Learned estimates of DFT results for materials that may not exist

Within ML-r2SCAN, quasi-harmonic to first order, Ni15Mn4Zr (P4/mmm, #123) is found to have a r²SCAN orientation-averaged coefficient of linear thermal expansion at room temperature of 10.9 ppm/K. Within ML-r2SCAN+U, the (1 0 0) facet of Cu8GaAl7La2O20 (Cmm2, #35) is found to have a surface energy γ of 1.19 J/m². Within ML-r2SCAN, the (0 1 0) facet of ZnDy (Cmcm, #63) is found to have a surface energy γ of 0.89 J/m². Within ML-r2SCAN+rVV10, Ga2GeTe4 (I-42m, #121) is found to have a G-modulus of 15.7 GPa. Within an ML model of a dielectric-dependent hybrid+SOC, the SrxCa1−xTiO3 (x = 0.5)/PbTiO3 interface, strained to SrTiO3 (001) (remark: this method failed a lab check) is found to have a VBM of Sr0.5Ca0.5TiO3 relative to PbTiO3 of -1.08 eV. KAgO(211) [I4/mmm] on MgGeO3(110) [C2/c] was studied in ML-r2SCAN+rVV10 (remark: this method failed a lab check), where its work per unit area to separate the interface into two free surfaces equals 0.77 J/m². Within ML-r2SCAN, the (1 1 0) facet of Ni2Ti3B6 (Cmmm, #65) is found to have a surface energy γ of 3.07 J/m². Within ML-r2SCAN, EuAcSe2O8F2 (Pmma, #51) is found to have an effective hole mass of 9.3 m_e. Within ML-r2SCAN, MoCo3Zn2 (P-3m1) is found to have a G-modulus of 84 GPa. Re4MnMgO2 (P1, #1) was studied in ML-PBEsol, where its bulk modulus equals 215 GPa. Within ML-r2SCAN+rVV10, the (1 1 6) facet of BiMn2BaAs (I4mm, #107) (from the bulk band edges) is found to have an ionization potential (IP) of 3.71 eV. Sm2ZnGa3 (Fmmm) was studied in ML-r2SCAN (remark: 4f levels left out), where its estimated bandgap energy equals 0.00 eV.